# Surrogate-model predictions for real and hypothetical materials (not first-principles results)

(11-20) BP surface (R3m, #160) / ML-r2SCAN / ionisation energy: 5.55 eV
As3Nb4O14RaTi (Pmc21, #26) / ML-r2SCAN / estimated bandgap: 0.00 eV
Ba5Si8O21 (Cc) / ML-r2SCAN / me*: 0.50 m_0
Ti3AlN(100) (Pm-3m)/CaS(100) (Fm-3m) contact, lattice match 2 / ML-r2SCAN+rVV10 with HSE06 band edges (remark: this method failed a lab check) / electron barrier height: 0.45 eV
Ni(110) (Fm-3m)/SiS2(010) (Ibam) / ML-r2SCAN+rVV10 (remark: this method failed a lab check) / ideal work of separation (W_sep): 1.49 J/m2
CNbSnTa (P63/mmc, #194) / ML-r2SCAN / plasma energy: 5.48 eV
CaHf3ZrN6 (R-3m), (01-12) surface / ML-r2SCAN / ionisation energy: 4.07 eV
F6GaPbRb (P63mc, #186) / ML-HSE06 / estimated bandgap: 6.66 eV
CuMgScSe3 (Cmcm, #63) / ML-r2SCAN / mh*: 0.65 m_0
Gd6O10Sc2Se (Pc, #7) / ML-r2SCAN0 / estimated bandgap: 2.16 eV
Zn0.875Mg0.125S0.0625Te0.9375/In0.3125Al0.6875As on In0.85Ga0.15As(110) / ML-HSE06+SOC (remark: this method failed a lab check) / conduction band lineup (second layer measured from the first layer): -0.75 eV
Y2In on α-Ga2O3(11-20) / ML-r2SCAN with HSE06 band edges (remark: this method failed a lab check) / electron barrier height: 0.29 eV
Al4Ni3Rh (P-1, #2) / ML-r2SCAN / average linear thermal expansion coefficient at 300 K: 10.5 ×10⁻⁶ K⁻¹
I41/amd YSi2(103) on I4/mcm Mo5Si3(101) / ML-r2SCAN+rVV10 (remark: this method failed a lab check) / ideal work of separation (W_sep): 3.21 J/m2
V (Pm-3n, #223), dilute-limit Pd incorporation / ML-r2SCAN / ΔH_sol (elemental solute reference): -1.08 eV
KMo9PO29 (Cc), Ga on K's site, in the growth that favours it most / ML-r2SCAN with HSE06 band edges (remark: further charges may be stable) / formation energy (EF = Eg/2): 1.48 eV